{"compound": "amorphous La0.6B0.4O1.5 on monolayer MoS2", "method": "ML-r2SCAN with hybrid band edges", "remark": "a learned potential made the glass; this method failed a lab check", "barrier height for electrons going from the semiconductor to the insulator [eV]": 3.79}